Approximate values from a learned model for materials that may not exist.

## YScO3/CaSnO3 on CaHfO3(001)
an ML model of a dielectric-dependent hybrid+SOC results
remark: this method failed a lab check
CBM of CaSnO3 relative to YScO3: -2.7 eV